MgBeSn2As4 in I-4, interstitial H by an ML model of the study of a defect (r²SCAN+rVV10, against HSE06's band edges) (remark: further charges may be stable) → ΔE_f of the defect at midgap under optimal growth conditions for its formation 1.7 eV
Ca6Sn2O in Fm-3m, interstitial antimony by an ML model of the study of a defect (r²SCAN, against HSE06's band edges) (remark: further charges may be stable) → ΔE_f of the defect at midgap under optimal growth conditions for its formation 3.1 eV
Zn2Ga2S5 in C2, substitutional chlorine on the sulfur site by an ML model of the study of a defect (r²SCAN, against HSE06's band edges) (remark: further charges may be stable) → ΔE_f of the defect at midgap under optimal growth conditions for its formation 0.6 eV
Ba2OS in P4/nmm, N on O's site, in the growth that favours it most by ML-r²SCAN+rVV10 with HSE06 band edges (remark: further charges may be stable) → defect formation enthalpy with the Fermi energy at midgap 1.3 eV